# Surrogate-model predictions for possibly hypothetical materials (not first-principles results)

CaBi2ZrS6 in R-3m, (01-15) surface / ML-r2SCAN / ionization energy: 5.69 eV
Al1 Ca2 O6 V1 in C2/m, No. 12 / ML-r2SCAN+U (remark: without LO-TO splitting) / highest-frequency Γ mode without LO–TO splitting: 850 1/cm
cubic LiZn(110)/cubic germanium(100) contact, lattice match 2 / ML-r2SCAN+rVV10 with HSE06 band edges (remark: this method failed a lab check) / φ_Bn: 0.59 eV
Ba2 H4 Li12 Sc1 Sn3 in I4/mmm, No. 139 / ML-r2SCAN+rVV10 / rigidity modulus: 24.5 GPa
F12 Hg1 Sb2 in C2, No. 5 / ML-r2SCAN and r2SCAN+rVV10 / static ε_r: 5.80
C11H7N5 in Cc, (010) surface / ML-r2SCAN+rVV10 / ionization energy: 5.90 eV
Se5 Y2 Zr1 in Pnma, No. 62, Zr interstitial, growth conditions giving the lowest defect formation energy / ML-r2SCAN+rVV10 with HSE06 band edges (remark: further charges may be stable) / E_form (E_F at midgap): 2.14 eV
Ba3La2ZnPb3 in P63/mcm / ML-r2SCAN / estimated VBM–CBM gap: 0.00 eV
aluminum(111) in contact with ditantalum boride (101) / ML-r2SCAN+rVV10 (remark: this method failed a lab check) / ideal work of separation (W_sep): 3.72 J/m²
Ca1 Ir2 P2(10-11) surface in P3_221, No. 154, from the bulk band edges / ML-r2SCAN / ionization energy: 4.40 eV
Au2SiSe3 in Imm2, (100) surface / an ML model of the study of adsorption in HSE06+D4 (starting from r2SCAN's structures) / adsorption energy ΔE_H calculated with HSE06+D4: -0.15 eV
Cs3IO5 in P4/nmm / ML-HSE06 / high-frequency dielectric constant: 2.74
monoclinic beryllium diphosphide (110)/tetragonal AgYTe2(100) / ML-r2SCAN+rVV10 (remark: this method failed a lab check) / separation work: 0.68 J/m²
1L-SnSe in contact with zirconium silicon selenide / ML-r2SCAN+rVV10 / work of separation without relaxation: 0.38 J/m²
C7H16N2O(001) surface in P2_12_12, No. 18, from the bulk band edges / ML-HSE06 / ionization energy: 5.95 eV
1L-GaSe in contact with niobium diselenide / ML-r2SCAN+rVV10 with HSE06 band edges (remark: this method failed a lab check) / φ_Bn: 2.16 eV
tetragonal Ta2Se(001)/hexagonal zinc oxide (11-20) / ML-r2SCAN+rVV10 (remark: this method failed a lab check) / separation work: 0.51 J/m²
titanium dioxide (112) (I4_1/amd)/fcc palladium(111) / ML-r2SCAN+rVV10 (remark: this method failed a lab check) / separation work: 1.27 J/m²
amorphous P50Ni36C14 / ML-r2SCAN (remark: a learned potential made the glass) / density ρ: 4.91 g/cm³
yttrium sulfide (Y2S3) in Ia-3, No. 206 / ML-r2SCAN, quasi-harmonic to first order / average linear CTE at 300 K (r2SCAN): 7.4 ppm/K
a-Si0.69Mg0.31Ox / an ML model of a learned potential / density ρ: 2.40 g/cm³
amorphous Hf53La28Si19 oxide / ML-r2SCAN+rVV10 (remark: a learned potential made the glass) / Young's modulus of elasticity: 106 GPa
CuGeAl2O4 in P-6m2, (21-30) surface / ML-r2SCAN / surface energy σ: 1.22 J/m²
Cs5 F16 Li1 Na1 Sr3 Tl1 in C2/c, No. 15 / ML-r2SCAN / rigidity modulus: 18.1 GPa